Values estimated by a neural network for real and hypothetical materials.

[ML-HSE06] amorphous Si89Ta11 oxynitride with 40% N (remark: a learned potential made the glass): predicted gap with tail states = 3.37 eV
[ML-r2SCAN] a-SiSrOxNy (Si:Sr = 87:13, O:N = 73:27) (remark: a learned potential made the glass): predicted gap with tail states = 3.52 eV
[ML-r2SCAN] a-(SiO2)0.76(SrO)0.24 (remark: a learned potential made the glass): predicted gap with tail states = 4.32 eV
[ML-HSE06] a-(SiO2)0.667(La2O3)0.212(TiO2)0.121 (remark: a learned potential made the glass): predicted gap with tail states = 4.98 eV
[ML-HSE06] a-Ge7As28Sb9Te18Se38 (at.%) (remark: a learned potential made the glass): predicted gap without tail states = 1.82 eV
[ML-r2SCAN] a-(TiO2)0.591(Al2O3)0.136(TeO2)0.273 (remark: a learned potential made the glass): predicted gap with tail states = 2.61 eV
[ML-r²SCAN+D3] a-Ge18Te63S19 (at.%) (remark: a learned potential made the glass): predicted gap without tail states = 1.09 eV
[ML-r2SCAN] amorphous Al58Si22Sc20 oxide (remark: a learned potential made the glass): predicted gap with tail states = 4.29 eV
[ML-r²SCAN+D3] a-Si26Se43S31 (at.%) (remark: a learned potential made the glass): predicted gap without tail states = 2.45 eV
[ML-r²SCAN+D3] a-Se60Sb30Ge10 (remark: a learned potential made the glass): predicted gap without tail states = 1.59 eV
[ML-HSE06] amorphous Ti61Se39 oxide (remark: a learned potential made the glass): predicted gap with tail states = 3.83 eV
[ML-HSE06] amorphous Si43Al30Ta15Ti12 oxide (remark: a learned potential made the glass): predicted gap with tail states = 4.52 eV
[ML-HSE06] amorphous As60Sc40 oxide (remark: a learned potential made the glass): predicted gap with tail states = 4.81 eV
[ML-HSE06] a-(SiO2)0.62(TiO2)0.38 (remark: a learned potential made the glass): predicted gap with tail states = 4.66 eV
[ML-r2SCAN] a-(SiO2)0.726(Y2O3)0.197(Al2O3)0.076 (remark: a learned potential made the glass): predicted gap with tail states = 4.69 eV
[ML-r²SCAN+D3] amorphous Ge31As7S22Se40 (remark: a learned potential made the glass): predicted gap without tail states = 1.77 eV
[ML-HSE06] a-SiYTaOxNy (Si:Y:Ta = 79:15:6, O:N = 93:7) (remark: a learned potential made the glass): predicted gap with tail states = 4.86 eV
[ML-HSE06] a-Ga26As25Se49 (at.%) (remark: a learned potential made the glass): predicted gap without tail states = 2.22 eV
[ML-r2SCAN] a-Si0.58Sr0.24Ta0.18O1.023N0.551 (remark: a learned potential made the glass): predicted gap with tail states = 2.77 eV
[ML-r²SCAN+D3] a-Ga45Ge30Te25 (at.%) (remark: a learned potential made the glass): predicted gap without tail states = 1.38 eV
[ML-r2SCAN] a-(Al2O3)0.389(SiO2)0.417(TiO2)0.194 (remark: a learned potential made the glass): predicted gap with tail states = 3.14 eV
[ML-r2SCAN] a-(La2O3)0.397(SiO2)0.347(Sc2O3)0.14(Ta2O5)0.116 (remark: a learned potential made the glass): predicted gap with tail states = 4.24 eV
[ML-r²SCAN+D3] amorphous As16Sb10Se74 (remark: a learned potential made the glass): predicted gap without tail states = 1.37 eV
[ML-r2SCAN] amorphous Si56Al44 oxynitride with 20% N (remark: a learned potential made the glass): predicted gap with tail states = 3.75 eV
[ML-r²SCAN+D3] amorphous Ge10As10Te73Se7 (remark: a learned potential made the glass): predicted gap without tail states = 0.98 eV
[ML-HSE06] a-(Al2O3)0.307(SiO2)0.366(TiO2)0.327 (remark: a learned potential made the glass): predicted gap with tail states = 4.42 eV
[ML-HSE06] amorphous Si24Ge10S66 (remark: a learned potential made the glass): predicted gap without tail states = 3.42 eV
[ML-HSE06] a-Ge17Sb12Te39Se32 (at.%) (remark: a learned potential made the glass): predicted gap without tail states = 1.59 eV
[ML-r2SCAN] amorphous Sb43Sc36Al21 oxide (remark: a learned potential made the glass): predicted gap with tail states = 3.21 eV
[ML-r2SCAN] a-Al₀.₅₅Te₀.₄₁Ti₀.₀₄O₁.₇₂₅ (remark: a learned potential made the glass): predicted gap with tail states = 2.78 eV
[ML-r2SCAN] amorphous Ta52As38Sr10 oxynitride with 8% N (remark: a learned potential made the glass): predicted gap with tail states = 3.16 eV
[ML-r2SCAN] a-Si0.89Al0.11O1.206N0.493 (remark: a learned potential made the glass): predicted gap with tail states = 3.92 eV